# Output of a DFT surrogate for known or invented materials

We ran ML-r²SCAN on a (100)-oriented Hf<sub>15</sub>Zr<sub>2</sub>P<sub>3</sub> surface (space group I-4) and found that its work function Φ is 3.50 eV.
We ran ML-r2SCAN+rVV10 on Cu and Zn on each other's sites in Cu2Zn3S4 (space group P-1) (charge: 0) and found that its total energy change on exchanging the positions of two nearby atoms is 0.19 eV.
When the Au impurity in Ir at T = 400 K is calculated with ML-r²SCAN, the intergranular segregation free energy is -0.74 eV.
We ran ML-r2SCAN+rVV10 on Li<sub>2</sub>Sr<sub>2</sub>ThS<sub>5</sub> (space group C2/m) and found that its estimated E<sub>g</sub> is 2.30 eV.
We ran ML-r2SCAN+rVV10 on double-layer RhLiBr<sub>4</sub> (remark: this method failed a lab check) and found that its separation work is 0.224 J m⁻².
When the Ca<sub>3</sub>Ba/a-HfO<sub>2</sub> interface is calculated with ML-r²SCAN (remark: a learned potential made the glass), the unrelaxed interfacial separation energy per unit area is 2.62 J m⁻².
We ran ML-r²SCAN on K<sub>12</sub>Eu<sub>3</sub>Tl<sub>4</sub>Ag<sub>3</sub>Sb<sub>9</sub> (space group C2/c) (T = 300 K) and found that its k<sub>L</sub> (no isotope scattering) is 0.44 W m⁻¹ K⁻¹.
When LiTiIrAl (space group F-43m) is calculated with ML-r²SCAN, the formation energy from the elements is -0.79 eV per atom.